Estimates from a network trained on simulations (not calculations)

With ML-r2SCAN+U, we obtain for Cu3Ni(OLi)6Cl2 [R-3m] an effective mass (holes) of 2.96 mₑ.
With ML-r2SCAN+rVV10, we obtain for Ba32Bi15As5Br4 [P1] an effective mass (holes) of 2.82 mₑ.
Calculations on Si2H14N6O6P2Zn [Fdd2] with ML-r2SCAN+rVV10 yield an effective mass (holes) of 8.5 mₑ.
Calculations on RaSn3Se4 [Pm] with ML-HSE06 with spin-orbit coupling where it matters, averaged at 300 K, over all directions yield an avg. mh* at the HSE06 level of 0.40 mₑ.
With ML-r2SCAN+rVV10, we obtain for Ag3(NO3)Se [P213] an effective mass (holes) of 3.8 mₑ.
With ML-r2SCAN, we obtain for Sr4SnSe2S3 [R-3m] an effective mass (holes) of 1.10 mₑ.
With ML-r2SCAN, we obtain for Zn3Ge3BiTeF13 [R-3m] an effective mass (holes) of 1.92 mₑ.
Calculations on CaLuCuSeAs2 [C2/c] with ML-r2SCAN yield an effective mass (holes) of 0.39 mₑ.
With ML-r2SCAN+rVV10, we obtain for BiCuBr4 [I41/a] an effective mass (holes) of 6.2 mₑ.
With ML-r2SCAN+rVV10, we obtain for Ba3CaPo4 [Cmmm] an effective mass (holes) of 0.60 mₑ.
Calculations on Co3Hg3S3BrCl2 [Cc] with ML-r2SCAN+rVV10 yield an effective mass (holes) of 2.94 mₑ.
With ML-r2SCAN+rVV10, we obtain for Ge2CdMnO6 [P-1] an effective mass (holes) of 11.6 mₑ.
With ML-r2SCAN+rVV10, we obtain for MgAg2SiTe2S2 [C2] an effective mass (holes) of 0.85 mₑ.
With ML-r2SCAN+U, we obtain for Mg3Ge3V2O12 [C2/m] an effective mass (holes) of 18.5 mₑ.
Calculations on CsGdSb2O4S3 [C2] with ML-r2SCAN+rVV10 yield an effective mass (holes) of 2.51 mₑ.
Calculations on Rb3IrCl6 [P21/c] with ML-r2SCAN+rVV10 yield an effective mass (holes) of 13.3 mₑ.